Learned estimates of DFT results for real and hypothetical materials:

ML-HSE06 run on Pb2VO(P2O7) in P21/c, no. 14, (1 0 -2) surface plane, from the bulk band edges finished: ionization potential (IP) = 6.25 eV
ML-HSE06 run on MgTiN2 in I41/amd, no. 141, (1 1 4) surface plane, from the bulk band edges finished: ionization potential (IP) = 4.58 eV
ML-r2SCAN run on Sr2Yb(AlO3)2Cl in P21/m, (001) surface, from the bulk band edges finished: ionization potential (IP) = 5.41 eV
ML-HSE06 run on MgCdZn3Se5 in R3m, no. 160, (11-20) surface plane, from the bulk band edges finished: ionization potential (IP) = 6.16 eV